ML-DFT (r2SCAN) predicts that ZnIn2Se4 (zinc indium selenide) (space group I-42m) has an electronic permittivity of 6.83.

ML-DFT (r2SCAN) gives olivine-type MgCaGeO4 an electronic permittivity by r2SCAN of 2.98.

ML-r²SCAN+U and HSE06 predicts that Ba15Cu8VO24 (barium copper vanadium oxide) (space group C2) has an electronic permittivity of 4.27.

ML-hybrid DFT (HSE06) predicts that Mg9SiSb2N2 (space group P-3m1) has an electronic permittivity of 11.7.

ML-hybrid DFT (HSE06) gives Cd4ZnMgSe2S4 (space group Cmc21) an electronic permittivity of 5.14.

ML-DFT (r2SCAN) gives CdAg2SiSe3S (space group Pmn21) an electronic permittivity of 6.65.

ML-r²SCANh predicts that KGeTaO5 (space group Pnma) has an electronic permittivity of 3.26.

ML-hybrid DFT (HSE06) predicts that Ca3GaB3O9 (space group R-3) has an electronic permittivity of 2.96.

ML-DFT (r2SCAN) predicts that BaAl2O4 (space group P21) has an electronic permittivity of 2.87.

ML-hybrid DFT (HSE06) predicts that ScMg2PN4 (space group Pmn21) has an electronic permittivity of 4.48.

ML-DFT (r2SCAN) gives Ag2Se (silver selenide) (space group Cmcm) an electronic permittivity of 9.7.

ML-r²SCAN+U and HSE06 gives Ni2GeRe2TeO14 (space group F-43m) an electronic permittivity of 3.31.

ML-DFT (r2SCAN) predicts that Hg3GeO5 (space group P21) has an electronic permittivity by r2SCAN of 4.97.

ML-DFT (r2SCAN) gives MgCd3S4 (magnesium cadmium sulfide) (space group P-43m) an electronic permittivity of 4.95.

ML-hybrid DFT (HSE06) gives GeSb4SiO13B2 (space group P1) an electronic permittivity of 3.16.

ML-DFT (r2SCAN) predicts that BaWTiN4 (barium tungsten titanium nitride) (space group P1) has an electronic permittivity by r2SCAN of 6.29.

ML-hybrid DFT (HSE06) predicts that Be3Ga7Sb7As2 (space group F-43m) has an electronic permittivity of 12.2.

ML-r²SCAN+U and HSE06 predicts that Ag4Mn2O7 (silver manganese oxide) (space group Cmce) has an electronic permittivity of 6.42.

ML-DFT (r2SCAN) gives GeSi15C16 (space group Pmm2) an electronic permittivity by r2SCAN of 6.66.

ML-r²SCAN+U and HSE06 predicts that Mg2FeNb2O8 (magnesium iron niobium oxide) (space group C2/c) has an electronic permittivity of 4.23.

ML-DFT (r2SCAN) predicts that ZnIn2SnN4 (zinc indium tin nitride) (space group I-4) has an electronic permittivity by r2SCAN of 9.0.

ML-HSE06, on the structure from r²SCAN predicts that NaInSe2 (sodium indium selenide) (space group Pna21) has an electronic permittivity in HSE06 of 4.58.

ML-r²SCAN+U and HSE06 gives Ni2ZrTiO6 (nickel zirconium titanium oxide) (space group R3) an electronic permittivity of 4.90.

ML-hybrid DFT (HSE06) gives NiScAlO4 (nickel scandium aluminum oxide) (space group P4122) an electronic permittivity of 3.68.